| Crystal | Symmetry | Theory | Result |
|---|---|---|---|
| R3m BaTiO3(11-20) on P63/mmc WSe2(0001), fit 2 | - | ML-r2SCAN+rVV10 with HSE06 band edges | conduction-band offset (BaTiO3 minus WSe2) 0.26 eV |
| MoNb4 | R-3m | ML-r²SCAN | saturation magnetization 0.047 T |